A fitted model's guesses for materials that may not exist (not simulated directly).

When LaCrAl11 (space group C2/m) is calculated with ML-r2SCAN, the Poisson ratio is 0.25. When La3Mg3Nb8Ga6Ni7 (space group P-3m1) is calculated with ML-r2SCAN, the Poisson ratio is 0.29. When YVSe2Te2 (space group P-1) is calculated with ML-r2SCAN+rVV10, the Poisson ratio is 0.28. When YTe4Mo6S4 (space group R-3) is calculated with ML-r2SCAN, the Poisson ratio is 0.29. We ran ML-r2SCAN on Y2FeRh2 (space group C2) and found that its Poisson ratio is 0.37. When Ta2Be7Ni8B3 (space group Amm2) is calculated with ML-r2SCAN, the Poisson ratio is 0.27. We ran ML-r2SCAN on AgHfO(AsO4) (space group C2/c) and found that its Poisson ratio is 0.33. When BeGe2Se3 (space group Immm) is calculated with ML-r2SCAN+rVV10, the Poisson ratio is 0.24. When Sr6Bi3O (space group Cmc2_1) is calculated with ML-r2SCAN+rVV10, the Poisson ratio is 0.33. When Sr3MgPd (space group Cm) is calculated with ML-r2SCAN, the Poisson ratio is 0.30. We ran ML-r2SCAN on Sr3RuO5 (space group P6_3/mmc) and found that its Poisson ratio is 0.31. We ran ML-r2SCAN on Gd3Pd4Si4 (space group Immm) and found that its Poisson ratio is 0.30.